the yttrium molybdenum niobium carbide YMo₂NbC₄ (Cmcm) was studied in ML-r2SCAN, where its mean-field critical temperature equals 136 K.
La3ZrTl3O9 (P-1) was studied in ML-r2SCAN, where its C66 equals 33.1 GPa.